formula & symmetry & theory & electronic polarisability [Å³ per formula unit] \\
\hline
V$_3$La$_5$O$_{13}$ & P6$_3$/m & ML-r2SCAN and HSE06 & 40 \\